Surrogate-model predictions

trigonal La2O3 in No. 164, V(O)-mediated P(O) diffusion, hexagonal, +1 charge state by ML-r2SCAN => migration barrier 1.51 eV
α-Al2O3 in R-3c, S on O's site next to interstitial Co by surrogate HSE06 => binding energy (E_F at midgap, isolated defects minus complex) 0.32 eV
sphalerite ZnSe, S(Se)–Be(Zn) complex by ML-predicted HSE06 => binding energy (Be(Zn)^0 + S(Se)^0 → (Be(Zn)–S(Se))^0, isolated defects minus complex) 0.06 eV
bixbyite In2O3, Na(i)–N(O) complex by ML-predicted HSE06 => binding energy (N(O)^+1 + Na(i)^+1 → (N(O)–Na(i))^+2, isolated defects minus complex) -0.15 eV
cubic Al5Y3O12 in No. 230, chromium hopping between interstitial positions, garnet, +2 charge state by ML-predicted r2SCAN => migration barrier 0.88 eV
monoclinic ZrO2, W(Zr)–La(Zr) complex by ML-predicted HSE06 => binding energy (neutral defects, isolated defects minus complex) 3.19 eV
monoclinic ZnGaInO4 in No. 10, Y(In)–S(O) complex, ordered arrangement of the alloy atoms by ML-estimated HSE06 (remark: shallow levels aren't counted) => (+2/+4) transition level above the valence band 0.61 eV
zincblende SiGe, V(Si)–O(Ge) complex, ordered arrangement of the alloy atoms by surrogate HSE06 (remark: shallow levels aren't counted) => (-2/-1) double acceptor level above the valence band 0.89 eV
B1 MgO, F(i)–Al(Mg) complex by ML-predicted HSE06 => binding energy (E_F at the VBM, isolated defects minus complex) -0.33 eV
cubic BAs, C(i)–Se(As) complex by ML-predicted HSE06 (remark: shallow levels aren't counted) => (-1/+1) transition level above the valence band 1.59 eV
4H-SiC in No. 186, Li(i)–P(Si) complex by surrogate HSE06 (remark: shallow levels aren't counted) => (0/+2) transition level below the conduction band 0.74 eV
rhombohedral AlLaO3 in No. 167, arsenic hopping between interstitial positions, rhombohedral, +3 charge state by ML-predicted HSE06 => migration barrier 1.98 eV